Machine-learning estimates, not calculations

* NdMg<sub>2</sub>(100) [Fd-3m] on a Zn<sub>2</sub>SnO<sub>4</sub>(001) [Imma] [spinel (100)] substrate: surrogate r2SCAN+rVV10 (remark: this method failed a lab check: work of separation) interface separation energy 3 J m⁻²
* Ti(0001) [P6<sub>3</sub>/mmc] on a K<sub>2</sub>Se<sub>3</sub>(100) [Cmc2<sub>1</sub>] substrate: surrogate r2SCAN+rVV10 (remark: this method failed a lab check: work of separation) interface separation energy 3.2 J m⁻²